Surrogate-model predictions

Compound & Space group & Case & Functional & Result \\
\hline
monoclinic HfO2 & P21/c & Re_Hf substitutional defect as a nearest neighbour of the H_i defect & ML-HSE06 & binding energy (attraction positive) for Re_Hf(-2) + H_i(-1) → Re_Hf–H_i(-3) -0.19 eV \\
alpha-Al2O3 & R-3c & Sn on Al's site next to a vacancy of O & surrogate HSE06 & binding energy for E_F pinned at mid-gap 2.04 eV \\